Estimated by a model fitted to DFT

surrogate HSE06 run on diamond cubic Si in Fd-3m, Pd on Si's site next to interstitial O finished: binding energy for (Pd_Si-O_i)• from Pd_Si• + O_i× (isolated defects minus complex) = 0.36 eV